| crystal | space group | system | theory | remark | result |
|---|---|---|---|---|---|
| a-Al0.61Hf0.19Ta0.2Ox | - | - | ML-r2SCAN+rVV10 | a learned potential made the glass | per-atom formation energy -3.27 eV per atom |
| IrNi2Mg2C3O12 | R-3 | - | ML-hybrid DFT (HSE06) | - | ε_∞ 3.59 |
| crystalline Ni3Ti on amorphous HfO2 | - | - | ML-DFT (r2SCAN) | a learned potential made the glass; this method failed a lab check | effective work function 4.07 eV |
| Pd(111)/1L-PtS2 contact | - | - | ML-r2SCAN+rVV10 | - | energy per unit area to separate the interface into unrelaxed slabs 1.75 J/m^2 |
| MoNa8As14S4 | C2 | - | ML-r2SCAN+rVV10 | - | predicted electronic band gap 0.76 eV |
| CdAlSbS | R3m | Mg on Al's site | ML-hybrid DFT (HSE06) | further charges may be stable | (0/-) thermodynamic transition level above the valence band edge 0.07 eV |
| a-W0.73Nb0.14La0.13Ox | - | - | ML-r2SCAN+rVV10 | a learned potential made the glass | per-atom formation energy -2.48 eV per atom |
| Zr6TeS17 | Pm | (120) facet, from the bulk band edges | ML-hybrid DFT (HSE06) | - | ionization potential (IP) 5.70 eV |
| Rh3Th2Ge | R-3m | (01-12) facet | ML-RPBE | - | RPBE-calculated oxygen adsorption energy ΔE_O* -1.93 eV |
| Y2Si2O7(110) (thortveitite type)/Au(111) interface | - | - | ML-r2SCAN+rVV10 with HSE06 band edges | - | electron Schottky barrier 3.41 eV |
| Pm-3n Mo3Si(111) on F-43m AgI(110), fit 2 | - | - | ML-r2SCAN+rVV10 | this method failed a lab check | W_sep 1.79 J/m^2 |
| GaMgSrNaS4 | Pm | - | ML-DFT (r2SCAN) | - | static dielectric constant κ 10.1 |
| YMg(100) contact on Na3As(0001) | - | - | ML-r2SCAN+rVV10 with HSE06 band edges | this method failed a lab check | electron Schottky barrier -0.49 eV |
| ordered Sr0.25Ca0.75NbGaB3 | Pnma | (410) facet | ML-DFT (r2SCAN) | - | workfunction 3.51 eV |
| Ni2MgSi2 | I4/mmm | (001) facet | ML-DFT (r2SCAN) | - | workfunction 3.48 eV |
| La7Ag3Se10 | P4/mmm | (110) facet | ML-DFT (r2SCAN) | - | workfunction 3.10 eV |